Machine-learning estimates, not calculations

Within estimated r2SCAN+rVV10, PbClF (001) on KErTe2 (10-14) is found to have a work of separation of 0.3 J m⁻².
Within estimated r2SCAN+rVV10, V2GaC (0001) on TaO2 (100) is found to have a work of separation of 3.7 J m⁻².
Cmcm TaB(010) on Fm-3m ThN(111) was studied in estimated r2SCAN+rVV10, where its work of separation equals 4 J m⁻².
TaN (10-10) [P-6m2] on Bi2Se3 (0001) was studied in estimated r2SCAN+rVV10 (remark: this method failed a lab check: work of separation), where its work of separation equals 0.3 J m⁻².
cubic TaN (100) on Hf5Ge3 (10-10) was studied in estimated r2SCAN+rVV10, where its work of separation equals 3.5 J m⁻².
Within estimated r2SCAN+rVV10, Nb3Pt (110) on Bi2Ru2O7 (110) is found to have a work of separation of 5 J m⁻².
Within estimated r2SCAN+rVV10, Ir4Si5 (10-1) on SrCaSi (100) (remark: this method failed a lab check: work of separation) is found to have a work of separation of 1.7 J m⁻².
Within estimated r2SCAN+rVV10, WN (10-12) on YGe3 (001) is found to have a work of separation of 3.2 J m⁻².
Within estimated r2SCAN+rVV10, LaSn3 (110) on ErMg (100) is found to have a work of separation of 2.4 J m⁻².
Within estimated r2SCAN+rVV10, Mo2C (010) on bcc W (100) is found to have a work of separation of 5.5 J m⁻².
Within estimated r2SCAN+rVV10, an Ir (111) coating on NiSi2 (110) (remark: this method has passed no lab check, and failed one on pairs that react) is found to have a work of separation of 4.3 J m⁻².
a Re (0001) coating on B-terminated ZrB2 (0001) was studied in estimated r2SCAN+rVV10 (remark: this method has passed no lab check, and failed one on pairs that react), where its work of separation equals 5.9 J m⁻².
LaZn5 (10-10) on Ti (10-10) was studied in estimated r2SCAN+rVV10, where its work of separation equals 3.3 J m⁻².
Within estimated r2SCAN+rVV10, Ti3AlN (100) on HgF2 (100) (remark: this method failed a lab check: work of separation) is found to have a work of separation of 3.9 J m⁻².
Within estimated r2SCAN+rVV10, TiRe (100) on PrMg (110) is found to have a work of separation of 3.5 J m⁻².
Within estimated r2SCAN+rVV10, a Ni (001) coating on C49-type TiSi2 (001) (remark: this method has passed no lab check, and failed one on pairs that react) is found to have a work of separation of 4.5 J m⁻².
BaSiO3 (001) on NbFeSb (110) was studied in estimated r2SCAN+rVV10, where its work of separation equals 0.7 J m⁻².
Within estimated r2SCAN+rVV10, WSi2 (110) on Ta (111) is found to have a work of separation of 4.6 J m⁻².
Within estimated r2SCAN+rVV10, YMg (100) on Ba3SnO (100) is found to have a work of separation of 1.7 J m⁻².
P2/c InTaO4(010) on R-3 NiTiO3(10-11) was studied in estimated r2SCAN+rVV10, where its work of separation equals 1.3 J m⁻².
Within estimated r2SCAN+rVV10, ferroelectric orthorhombic ZrO2 (100) on BaSnF6 (10-10) is found to have a work of separation of 1.4 J m⁻².
Within estimated r2SCAN+rVV10, Mo3Te4 (01-12) on BaSnO3 (110) (remark: this method failed a lab check: work of separation) is found to have a work of separation of 0.8 J m⁻².
AgScO2 (01-12) on BaSnO3 (100) was studied in estimated r2SCAN+rVV10, where its work of separation equals 1.2 J m⁻².
Within estimated r2SCAN+rVV10, Co2B (110) on TiC (100) is found to have a work of separation of 3.6 J m⁻².
Within estimated r2SCAN+rVV10, AuZn (100) on PtS (110) (remark: this method failed a lab check: work of separation) is found to have a work of separation of 2.3 J m⁻².
Al(111) on TiSi2(001) (C49 structure) was studied in estimated r2SCAN+rVV10 (remark: this method has passed no lab check, and failed one on pairs that react), where its work of separation equals 2.1 J m⁻².
LiZnP (110) on MgTe2 (110) was studied in estimated r2SCAN+rVV10, where its work of separation equals 0.8 J m⁻².
ZrTe5 (010) on BeTe (111)A was studied in estimated r2SCAN+rVV10 (remark: this method failed a lab check: work of separation), where its work of separation equals 0.4 J m⁻².
hexagonal La (0001) on BaMg2As2 (0001) was studied in estimated r2SCAN+rVV10 (remark: this method failed a lab check: work of separation), where its work of separation equals 1.3 J m⁻².
Within estimated r2SCAN+rVV10, Cmcm Nb2B3(010) on Fm-3m Rb2O(110) (remark: this method failed a lab check: work of separation) is found to have a work of separation of 1.5 J m⁻².
Within estimated r2SCAN+rVV10, LaSe (100) on CdSiAs2 (110) (remark: this method failed a lab check: work of separation) is found to have a work of separation of 1.4 J m⁻².
Fd-3m LaRh2(111) on P4/mmm TiAl(001) was studied in estimated r2SCAN+rVV10, where its work of separation equals 3.3 J m⁻².